Sr (111) in contact with InTaO4 (−111) / ML-r2SCAN+rVV10 with HSE06 band edges / Ec − EF at the interface 1.2 eV
Sb (0001) in contact with Sn-terminated CaSnO3 (010) / ML-r2SCAN+rVV10 with HSE06 band edges / Ec − EF at the interface 1.4 eV
Co (0001) in contact with ZnF2 (110) / ML-r2SCAN+rVV10 with HSE06 band edges / Ec − EF at the interface 1.7 eV
Ta (110) in contact with Y2SiO5 (−111) / ML-r2SCAN+rVV10 with HSE06 band edges / Ec − EF at the interface 2.3 eV